Estimates for ideal, clean interfaces

* hexagonal cadmium (0001)/orthorhombic zinc chloride (010): ML-r2SCAN+rVV10 (remark: this method failed a lab check: work of separation) ideal work of separation (W_sep) 0.32 J m-2
* cubic Pd3Sn (110)/orthorhombic antimony trisulfide (100): ML-r2SCAN+rVV10 (remark: this method failed a lab check: work of separation) ideal work of separation (W_sep) 1.39 J m-2
* cubic LaNi2 (110)/cubic NdHg (100): ML-r2SCAN+rVV10 ideal work of separation (W_sep) 2.76 J m-2
* hexagonal titanium diboride (0001)/titanium dioxide (101) [I41/amd]: ML-r2SCAN+rVV10 (remark: this method failed a lab check: work of separation) ideal work of separation (W_sep) 3.32 J m-2